Rough figures, taken from calculations and perturbed at random

* monoclinic HfO2, complex of a vacant hafnium site and the oxygen vacancy: approximate HSE06 (remark: the host may rearrange around v_Hf–v_O(+1); the host may rearrange around v_Hf–v_O(0)) transition level above valence band (+1/0) 1 eV